These calculated values have been blurred a little, so none is exact.

Modelling a vertical TiNBr/GaTe heterostructure of monolayers (remark: unreliable, as it has next to no gap; this method failed a lab check: barrier for holes) with approximate r2SCAN+rVV10 with HSE06 band edges, one finds that the barrier height for holes going from GaTe to TiNBr is about 1.14 eV.
Property: barrier height for holes going from WSeS to WSi2N4; system: a vertical WSi2N4/WSeS heterostructure of monolayers (remark: this method failed a lab check: barrier for holes); approximate r2SCAN+rVV10 with HSE06 band edges value: -0.03 eV.
Approximate r2SCAN+rVV10 with HSE06 band edges puts the barrier height for holes going from WSe2 to BiTeBr for a vertical BiTeBr/WSe2 heterostructure of monolayers (remark: unreliable, as it has next to no gap; this method failed a lab check: barrier for holes) at about 1.42 eV.
The short answer is that the approximate r2SCAN+rVV10 with HSE06 band edges barrier height for holes going from PtSe2 to PtS2 for a vertical PtS2/PtSe2 heterostructure of monolayers (remark: this method failed a lab check: barrier for holes) is about 0.9 eV.
Going by approximate r2SCAN+rVV10 with HSE06 band edges, the barrier height for holes going from PtSe2 to ZrNCl for ZrNCl on PtSe2 (remark: this method failed a lab check: barrier for holes) should be about 1.67 eV.
With approximate r2SCAN+rVV10 with HSE06 band edges, the barrier height for holes going from SnS2 to MoS2 for a vertical MoS2/SnS2 heterostructure of monolayers (remark: this method failed a lab check: barrier for holes) is about -1.7 eV.
In approximate r2SCAN+rVV10 with HSE06 band edges, the barrier height for holes going from MoSe2 to LaOCl associated with LaOCl on MoSe2 (remark: this method failed a lab check: barrier for holes) is 2.10 eV.
Approximate r2SCAN+rVV10 with HSE06 band edges barrier height for holes going from phosphorene to MoSTe for MoSTe on phosphorene (remark: this method failed a lab check: barrier for holes): -0.78 eV.
Approximate r2SCAN+rVV10 with HSE06 band edges predicts the barrier height for holes going from MoSi2N4 to PtS2 for a vertical PtS2/MoSi2N4 heterostructure of monolayers (remark: this method failed a lab check: barrier for holes) to be about 0.6 eV.
